Hf1 N2 Pa1 (P4/mmm, No. 123), (103) surface plane
functional: ML-r2SCAN
work function: 2.57 eV

amorphous boron germanium oxide (Ge/(B+Ge) = 0.45)
functional: ML-r2SCAN+rVV10
remark: a learned potential made the glass
Young's modulus: 33.2 GPa

Ba2 O6 Sr1 Te1 (R-3, No. 148), La incorporated on the Sr sublattice, optimal growth conditions for forming the defect
functional: ML-r2SCAN with HSE06 band edges
remark: further charges may be stable
formation energy with Fermi level in mid gap: -0.25 eV

CaThSe2 (R-3m), (02-21) surface
functional: an ML model of the study of adsorption in HSE06 (starting from r2SCAN's structures)
adsorption energy of H by HSE06: -0.63 eV

1:2 ordered perovskite Ba3MgTa2O9, Ca incorporated on the Mg sublattice, optimal growth conditions for forming the defect
functional: ML-r2SCAN with HSE06 band edges
remark: further charges may be stable
formation energy with Fermi level in mid gap: 0.47 eV

β-Al1.5In0.5O3/β-Al0.5In0.5GaO3, strained to β-Ga2O3 (010)
functional: an ML model of a dielectric-dependent hybrid with spin–orbit coupling
remark: this method failed a lab check
electron barrier from the first layer into the second: -0.93 eV

Fe1 K1 S2 (C2/c, No. 15), (001) surface plane
functional: ML-r2SCAN
surface energy: 0.19 J/m²

amorphous Ge–Te–Se–S (20 at.% Ge, 20 at.% Te, 23 at.% Se and 37 at.% S)
functional: ML-r2SCAN with HSE06's shift
remark: a learned potential made the glass; this method failed a lab check
predicted Tauc gap: 1.33 eV

Ag1 Ga1 Se4 Zn2 (I-42m, No. 121), vacancy-mediated Ag self-diffusion, ion charge: 1, path: the easiest
functional: ML-r2SCAN on a learned potential's paths
migration barrier: 1.30 eV

Li2TlPS4 (I-42m), (102) surface, from the bulk band edges
functional: ML-r2SCAN+rVV10
ionization potential: 5.68 eV

Cd2 P1 Sb1 (P21/c, No. 14), temperature: 300
functional: ML-r2SCAN+rVV10
mean lattice thermal conductivity with one isotope of each element at 300 K by the Boltzmann equation in r2SCAN: 0.89 W/(m K)

Cl2 Cu1 H1 K4 (P2/m, No. 10)
functional: ML-r2SCAN+rVV10
mean electron mass: 0.72 electron masses

Mn1 Ni4 O6 Zn1 (I4/m, No. 87)
functional: ML-r2SCAN+rVV10
predicted band gap: 1.29 eV

Y2GeO5 (20-1) with a SnO2 (100) overlayer
functional: ML-r2SCAN+rVV10 with HSE06 band edges
valence offset (film less substrate): -0.47 eV

Ba2ZrS4 (001)/BaAu2P4 (001)
functional: ML-r2SCAN+rVV10
remark: this method failed a lab check
work of separation: 0.72 J/m²

Ge2 Sb3 Si1 (C2/m, No. 12), Si_i migration, ion charge: 2, path: the easiest
functional: ML-HSE06 on a learned potential's paths
migration barrier: 0.53 eV

Fm-3m Pd(100) on P4/ncc Sr3SiO5(110)
functional: ML-r2SCAN+rVV10 with HSE06 band edges
remark: this method failed a lab check
electron barrier: 3.77 eV

Cu (Fm-3m), dilute Sn solute
functional: ML-r2SCAN
heat of solution from its element: 0.53 eV

Bi2 Mg2 O3 S4 Zn2 (P1, No. 1), Y incorporated on the Zn sublattice, optimal growth conditions for forming the defect
functional: ML-r2SCAN+rVV10 with HSE06 band edges
remark: further charges may be stable
formation energy with Fermi level in mid gap: 1.72 eV

Ga1 Sb3 Sn1 Zn1 (Cc, No. 9)
functional: ML-r2SCAN+rVV10
energy of formation: -0.12 eV per atom

BP (111)B with a BaGeF6 (11-20) overlayer
functional: ML-r2SCAN+rVV10 with HSE06 band edges
valence offset (film less substrate): -5.08 eV

Mg2AsCl (Pbam)
functional: ML-r2SCAN+rVV10
mean lattice thermal conductivity with one isotope of each element at 300 K by the Boltzmann equation in r2SCAN: 1.93 W/(m K)

BaBr2 (001) with an YPtSb (100) overlayer
functional: ML-r2SCAN+rVV10 with HSE06 band edges
valence offset (film less substrate): 3.88 eV

Na3MgCrTe (R3m)
functional: ML-HSE06
predicted band gap: 0.00 eV

ZnGeP2 (100) with an AlNbO4 (20-1) overlayer
functional: ML-r2SCAN+rVV10 with HSE06 band edges
valence offset (film less substrate): -2.32 eV

CuGa3Sb2Se2 (R-3), (0001) surface
functional: ML-r2SCAN
ionization potential: 5.05 eV

Pd9 V2 Zn1 (P4/mmm, No. 123)
functional: ML-r2SCAN
resistivity at 300 K: 38.8 μΩ cm

Hf on AlN(0001)
functional: ML-r2SCAN with HSE06 band edges
remark: this method failed a lab check
electron barrier: 2.99 eV

AlAs0.25P0.75/In0.25Al0.75Sb, strained to AlSb (001)
functional: ML-HSE06 with spin–orbit coupling
remark: this method failed a lab check
electron barrier from the first layer into the second: 1.05 eV

RbC3O3N2H3S (P21/c, No. 14)
functional: ML-r2SCAN
electronic permittivity by r2SCAN: 2.49

BiAl0.75Sc0.25O3/NaSbO3 on La0.5Bi0.5Al0.75Sc0.25O3(001)
functional: an ML model of a dielectric-dependent hybrid with spin–orbit coupling
remark: this method failed a lab check
electron barrier from the first layer into the second: -1.17 eV

Lu2 O4 S5 Th1 Zn4 (I-4m2, No. 119), neutral vacant O site, oxygen-rich environment
functional: ML-r2SCAN
defect formation energy: 7.09 eV